# Learned estimates of DFT results (not calculations)

ML-r2SCAN+rVV10 run on monoclinic Li2(O2)F2 (C2/m, no. 12) finished: electron effective mass m* = 4.8 m_0
ML-r2SCAN+rVV10 run on monoclinic Tl2HfI2Cl4 (C2/m, no. 12) finished: electron effective mass m* = 1.64 m_0
ML-DFT-r2SCAN run on rhombohedral KLi6NbO6 (R-3m, no. 166) finished: electron effective mass m* = 4.2 m_0
ML-DFT-r2SCAN run on tetragonal CaAgAsO4 (I-4, no. 82) finished: electron effective mass m* = 0.49 m_0
ML-r2SCAN+rVV10 run on Ca2AlGaSe5 (Cmc21) finished: electron effective mass m* = 0.38 m_0
ML-r2SCAN+U run on CuB2O4 (Pbam) finished: electron effective mass m* = 9.8 m_0
ML-r2SCAN+rVV10 run on triclinic Sr2(H2PSe3)2(C2Se4) (P1, no. 1) finished: electron effective mass m* = 0.87 m_0
ML-DFT-r2SCAN run on orthorhombic Ag2SnGeS4 (Pmn2_1, no. 31) finished: electron effective mass m* = 0.63 m_0
ML-r2SCAN+rVV10 run on trigonal Hg9O2F14 (P-3, no. 147) finished: electron effective mass m* = 0.32 m_0
ML-DFT-r2SCAN run on rhombohedral Ba9Sr2La3Mg8Rh3O28 (R-3c, no. 167) finished: electron effective mass m* = 5.4 m_0
ML-r2SCAN+rVV10 run on rhombohedral CrBiPdF8 (R3m, no. 160) finished: electron effective mass m* = 3.5 m_0
ML-r2SCAN+rVV10 run on orthorhombic Na4BaBr6 (Cmcm, no. 63) finished: electron effective mass m* = 0.69 m_0
ML-r2SCAN+rVV10 run on trigonal Tm3Mn4BiO13 (P31m, no. 157) finished: electron effective mass m* = 1.83 m_0
ML-DFT-r2SCAN run on monoclinic InZr2TiN5 (P2_1, no. 4) finished: electron effective mass m* = 0.93 m_0
ML-DFT-r2SCAN run on Cs2Se (P42/mnm) finished: electron effective mass m* = 0.34 m_0
ML-r2SCAN+rVV10 run on tetragonal Zr2CoCuSn2 (I-42d, no. 122) finished: electron effective mass m* = 0.96 m_0
ML-DFT-r2SCAN run on rhombohedral TlLiBr2 (R-3m, no. 166) finished: electron effective mass m* = 0.49 m_0
ML-DFT-r2SCAN run on trigonal KLu2CuO4 (P-3m1, no. 164) finished: electron effective mass m* = 0.91 m_0
ML-DFT-r2SCAN run on monoclinic C11H8N2 (Cc, no. 9) finished: electron effective mass m* = 5.1 m_0
ML-DFT-r2SCAN run on tetragonal PrCrGa12Pd3S2O25 (I4/mmm, no. 139) finished: electron effective mass m* = 1.52 m_0
ML-DFT-r2SCAN run on Na3HSn2O6 (P2) finished: electron effective mass m* = 0.38 m_0
ML-r2SCAN+rVV10 run on rhombohedral NaLiSr2Cl6 (R3, no. 146) finished: electron effective mass m* = 0.45 m_0
ML-r2SCAN+rVV10 run on FrBiCdBr6 (P312) finished: electron effective mass m* = 1.15 m_0
ML-HSE06 with spin-orbit coupling where it matters, over all directions run on Sr2UO5 (C2/c) finished: electron effective mass m* = 27.6 m_0